Approximate values from a learned model for possibly hypothetical materials.

[ML-r2SCAN+rVV10 with HSE06 band edges] tetragonal TmOI (001)/cubic C (100) stack (remark: 4f levels left out): valence offset (film less substrate) = -0.11 eV
[ML-r2SCAN+rVV10 with HSE06 band edges] P4/nmm CaHI(001) on R-3m Bi2Te3(0001): valence offset (film less substrate) = -1.34 eV
[ML-r2SCAN+rVV10 with HSE06 band edges] monoclinic CuNbO3 (110)/cubic Si (110) stack: valence offset (film less substrate) = -1.14 eV
[ML-r2SCAN+rVV10 with HSE06 band edges] tetragonal ScVO4 (101)/cubic CdS (110) stack, fit 2: valence offset (film less substrate) = -1.83 eV
[ML-r2SCAN+rVV10 with HSE06 band edges] cubic NaF (100)/fluorite CaF2 (111) stack, fit 3: valence offset (film less substrate) = 0.39 eV
[ML-r2SCAN+rVV10 with HSE06 band edges] tetragonal CaO2 (001)/tetragonal BaTiO3 (110) stack: valence offset (film less substrate) = 0.42 eV
[ML-r2SCAN+rVV10 with HSE06 band edges] monoclinic HfSe3 (101)/tetragonal CuInS2 (101) stack: valence offset (film less substrate) = 0.37 eV
[ML-r2SCAN+rVV10 with HSE06 band edges] rhombohedral GeTe (11-20)/cubic BaSe (100) stack: valence offset (film less substrate) = 1.30 eV
[ML-r2SCAN+rVV10 with HSE06 band edges] trirutile MgTa2O6 (100)/hexagonal BN (0001) stack: valence offset (film less substrate) = -2.31 eV
[ML-r2SCAN+rVV10 with HSE06 band edges] tetragonal AgGaSe2 (101)/orthorhombic CrSBr (001) stack: valence offset (film less substrate) = 1.02 eV
[ML-r2SCAN+rVV10 with HSE06 band edges] orthorhombic SrBi2Ta2O9 (110)/tetragonal NdOBr (001) stack (remark: 4f levels left out): valence offset (film less substrate) = 0.47 eV
[ML-r2SCAN+rVV10 with HSE06 band edges] cubic BaF2 (111)/rhombohedral KNdTe2 (0001) stack (remark: 4f levels left out): valence offset (film less substrate) = -5.99 eV
[ML-r2SCAN+rVV10 with HSE06 band edges] rhombohedral MgTiO3 (01-12)/cubic BaS (100) stack, fit 2: valence offset (film less substrate) = -1.89 eV
[ML-r2SCAN+rVV10 with HSE06 band edges] rhombohedral GeTe (11-20)/trigonal Hf2N2S (0001) stack: valence offset (film less substrate) = 1.40 eV
[ML-r2SCAN+rVV10 with HSE06 band edges] tetragonal AgAlSe2 (110)/cubic ZnGa2O4 (100) stack: valence offset (film less substrate) = 2.75 eV
[ML-r2SCAN+rVV10 with HSE06 band edges] orthorhombic Sb2Se3 (100)/trigonal CaCd2Sb2 (0001) stack: valence offset (film less substrate) = -1.51 eV